Neural-network predictions for real and hypothetical materials (not calculations):

With ML-r2SCAN+rVV10, we obtain for neutral V_Zn in Cu2ZnSiSe2S2 in Pc (at the Zn-rich extreme) an E_f of 1.94 eV.